However they are worded, all statements below give machine-learned estimates of the named method's results, not calculations or measurements. Some random noise has been added.

For a system consisting of Sn substituting for Cd next to a Te vacancy defect in zinc blende CdTe (F-43m), the ML-predicted hybrid DFT (HSE06) binding energy of the complex (neutral pair from neutral constituents, positive means attraction) is 1.30 eV.
With exchange and correlation described by ML-predicted DFT (r2SCAN), the relaxed work of separation (cost per unit area of detaching the film, with the impurity on the more favourable face) for Sn(100) on PdCoO2(01-12) with 1.4e15 oxygen atoms per square centimetre between them (remark: not checked against measurements) is 0.57 J m-2.
Within the ML-predicted hybrid DFT (HSE06) approximation, the interstitial detachment energy (cost of moving the added interstitial far from the cluster, all species neutral) for an extra oxygen atom between lattice sites attached to a vacancy with four B on neighbouring lattice sites in Si takes the value about 1.7 eV.
Method: ML-predicted DFT (r2SCAN); property: relaxed separation energy per unit area; structure: an interface holding 4.0 atoms/nm² of boron between Ce(111) and MoB(110) (remark: not checked against measurements); value: 3.6 J m-2.
